# Properties predicted by machine learning for materials that may not exist (not simulated directly)

According to ML-r2SCAN+rVV10, P12H10S3N2Sb [P-1, no. 2] has a hole density of states mass of 4.4 m_e.
According to ML-r2SCAN meta-GGA, Y2NiLi4Si3 [P-4m2, no. 115] has an interband ε2 (1.25 eV) of 18.7.
At the ML-r2SCAN+rVV10 level, HfNb2SbS8 [C2, no. 5] shows an interband ε2 (0.75 eV) of 3.15.
According to ML-r2SCAN meta-GGA, PdPtCuGe [F-43m, no. 216] has a states at Fermi level with spin-orbit coupling of 0.431 per eV per atom.
At the ML-r2SCAN meta-GGA level, Ca3Ta2V4Ir3O24 [R-3m, no. 166] shows a rms Fermi velocity of 1.16 ×10⁵ m/s.
According to ML-r2SCAN meta-GGA, Ni21Ge2B6 [Imm2, no. 44] has a hydrostatic bulk modulus of 237 GPa.
At the ML-r2SCAN+rVV10 level, Ra7SrCa7F8 [P-6m2, no. 187] shows a highest plasma frequency of 1.94 eV.
At the ML-r2SCAN+U level, BaCu(SO4)2 [C2/m, no. 12] shows a Debye temperature of the mean phonon frequency of 911 K.